Output of a DFT surrogate

With ML-r2SCAN meta-GGA, we obtain for SmPt₄In (No. 216) an average volume per atom of 18.4 Å³ per atom.